Machine-learning estimates for known or invented materials (not calculations)

When Ba4La2S9 (P-1) is calculated with ML-DFT (r2SCAN), the effective hole mass is 2.91 m_0.